Surrogate-model predictions

We ran surrogate r2SCAN+rVV10 on Pm-3m Pd3Sn(100) on Fm-3m PrN(100) (remark: this method failed a lab check: work of separation) and found that its work of separation is 2.09 J/m².
When orthorhombic Y$_{3}$Ge$_{4}$ (001) on an orthorhombic InPO$_{4}$ (011) substrate is calculated with surrogate r2SCAN+rVV10 (remark: this method failed a lab check: work of separation), the work of separation is 1.89 J/m².